Machine-learning estimates, not calculations

estimated HSE06 predicts that the Mn_i defect with substitutional Ti on the B site as its nearest neighbour in bulk hexagonal BN (remark: shallow levels aren't counted) has a ε(+2/+1) above the valence band maximum of 1.64 eV. ML-HSE06 gives a nearest-neighbor pair of a Ga_Si substitution and silver substituting for silicon in α-quartz SiO2 a binding energy associated with Ag_Si(-1) + Ga_Si(-1) → Ag_Si–Ga_Si(-2) of -0.02 eV. surrogate HSE06 gives the V_O-C_i pair in tetragonal SrTiO3 a binding energy (attraction positive) for v_O(+2) + C_i(-1) → v_O–C_i(+1) of 0.86 eV. surrogate HSE06 predicts that Mn in interstitial configuration in charge state +1 in tetragonal ZrO2 has a diffusion barrier of 2 eV.